A fitted model's guesses for known or invented materials (not calculations):

At the ML-r2SCAN+U shifted to the HSE06 gap level, Mn₆Ni₃Se₂O₁₈ [P1̄, No. 2] shows a threshold energy for direct absorption of 10 per micrometer of 3.47 eV.
At the ML-r2SCAN level, Sc₂PdRu [Fm3̄m, No. 225] shows a resistivity–mean free path product (ρλ) of 18.0 ×10⁻¹⁶ Ω m².